Estimates for ideal, clean interfaces

1. Cmce CoGe2(201) on P-4m2 Ga2AsP(100) [zincblende (110)]: surrogate r2SCAN+rVV10 (remark: this method failed a lab check: work of separation) work of separation (WoS) 1.31 J/m^2
2. C40 NbGe$_2$ (0001)/rhombohedral Bi$_2$GeTe$_4$ (0001) junction: surrogate r2SCAN+rVV10 (remark: this method failed a lab check: work of separation) work of separation (WoS) 0.96 J/m^2
3. hexagonal ScTe (10$\bar{1}$0)/hcp Os (10$\bar{1}$0) junction: surrogate r2SCAN+rVV10 work of separation (WoS) 2.11 J/m^2
4. MAX-phase Ti$_2$GaN (0001)/CsCl-type SmRh (110) junction: surrogate r2SCAN+rVV10 work of separation (WoS) 3.46 J/m^2